Machine-learning estimates, not calculations

crystal, symmetry, system, functional, result
4H-SiC, -, La-vacancy pair (La_Si–V_C), estimated HSE06, pairing energy (energy cost of separating the pair) for La_Si′ + V_C′ → (La_Si–V_C)′′ 3.36 eV
alpha-Al2O3, #167, C-Cu pair (C_O–Cu_i), surrogate HSE06, pairing energy (energy cost of separating the pair) for Fermi energy at the valence band edge -4.95 eV
monoclinic HfO2, -, Ti-H pair (Ti_Hf–H_i), ML-estimated HSE06, pairing energy (energy cost of separating the pair) for Ti_Hf′ + H_i^• → (Ti_Hf–H_i)^× 0.57 eV
wurtzite AlN, P63mc, Mg on Al's site next to P on Al's site, ML-predicted HSE06, pairing energy (energy cost of separating the pair) for Mg_Al′ + P_Al^× → (Mg_Al–P_Al)′ 0.3 eV